Estimates, from a fitted model

Columns: ML-estimated average atomic volume [Å³]; ML-estimated incompressibility [GPa]
As$_{4}$I$_{6}$Hg$_{6}$Sn, 31.7 24
Gd-123, 13.46 110
Cd$_{7}$Cl$_{16}$, 25.3 22
Pbcn Na2Mn2Cr3O12, 13.09 47
Ba$_{4}$Na$_{2}$Si$_{8}$O$_{21}$, 14.71 67
Si6Bi3Mo3Os4, 17.15 160
LuLiSeO$_{5}$, 12.35 90
LiScEuH$_{2}$O$_{2}$, 11.43 77
Cs1.98K0.02O1.01I0.97Br0.01Cl0.01, 38.4 16
Na$_{0.4}$Tl$_{1.6}$GePbS$_{4}$, 25.9 28
Pb$_{5}$Si$_{2}$CO$_{11}$, 15.45 46
NbN$_{2}$C$_{16}$Br$_{4}$, 19.55 13
BaCd2P2O8, 13.51 67
P321 K$_{2}$Fe$_{2}$Co$_{2}$O$_{7}$, 14.32 64
Cs$_{2}$NaTbBr$_{6}$, 36.3 17
Ge$_{2}$PV$_{5}$, 13.62 180